BeCo7Si3 (R3m)
functional: ML-DFT-r2SCAN
mass per unit volume: 7.45 g cm⁻³

Sn2La2O7 (P-1)
functional: ML-DFT-r2SCAN
mass per unit volume: 6.45 g cm⁻³

BPb4 (I4/m)
functional: ML-DFT-r2SCAN
mass per unit volume: 10.4 g cm⁻³

Ba5Cd3O12Si2 (Cmcm)
functional: ML-DFT-r2SCAN
mass per unit volume: 6.00 g cm⁻³

MnLa7 (P-6m2)
functional: ML-DFT-r2SCAN
mass per unit volume: 6.02 g cm⁻³

N16Ti7VW8 (P-1)
functional: ML-DFT-r2SCAN
mass per unit volume: 10.9 g cm⁻³

Fe2La18PdPt9Ru3 (Fddd)
functional: ML-DFT-r2SCAN
mass per unit volume: 9.06 g cm⁻³

Ba2Al2S5 (C2/c)
functional: ML-r2SCAN+rVV10
mass per unit volume: 3.42 g cm⁻³

Be7HgTe8 (R3m)
functional: ML-r2SCAN+rVV10
mass per unit volume: 5.70 g cm⁻³

Ba5Ga4S7Se4 (Imm2)
functional: ML-r2SCAN+rVV10
mass per unit volume: 4.56 g cm⁻³

Al10Cr2Pd8Si2Sn (P2_1)
functional: ML-DFT-r2SCAN
mass per unit volume: 6.53 g cm⁻³

Ni2Mn2CdZn2 (C2/m)
functional: ML-DFT-r2SCAN
mass per unit volume: 8.00 g cm⁻³

GaAl2B28 (P1)
functional: ML-DFT-r2SCAN
mass per unit volume: 2.88 g cm⁻³

SmRuC2 (P-6)
functional: ML-DFT-r2SCAN
mass per unit volume: 8.21 g cm⁻³

K2Se (C2/m)
functional: ML-DFT-HSE06
mass per unit volume: 2.30 g cm⁻³

Mn4S10Zr (P-1)
functional: ML-DFT-r2SCAN
mass per unit volume: 3.58 g cm⁻³

B3I2LiNd6O13 (C2/c)
functional: ML-DFT-r2SCAN
mass per unit volume: 6.11 g cm⁻³

Se3Zr (P2_1/m)
functional: ML-r2SCAN+D4
mass per unit volume: 5.58 g cm⁻³

H20N18O (P-1)
functional: ML-r2SCAN+rVV10
mass per unit volume: 1.48 g cm⁻³

AuF6Na2 (P4_2/m)
functional: ML-DFT-r2SCAN
mass per unit volume: 4.81 g cm⁻³

Al2S5Zn2 (C2)
functional: ML-DFT-r2SCAN
mass per unit volume: 3.06 g cm⁻³

ScTiAlGeO7 (C2/m)
functional: ML-DFT-r2SCAN
mass per unit volume: 4.26 g cm⁻³

Ni3S8Ta2 (Pbam)
functional: ML-DFT-r2SCAN
mass per unit volume: 5.44 g cm⁻³

MoNiO6Ti (C2/c)
functional: ML-r2SCAN+U
mass per unit volume: 5.21 g cm⁻³